Learned estimates of DFT results for materials that may not exist

* Fe(Cl2H5)2(CO4)2 [P-1]: ML-r²SCAN+U+rVV10 and HSE06 total (electronic + ionic) dielectric constant 5.10
* B$_{12}$BaCa$_2$O$_{21}$ [P-3]: ML-PBE0 total (electronic + ionic) dielectric constant 6.41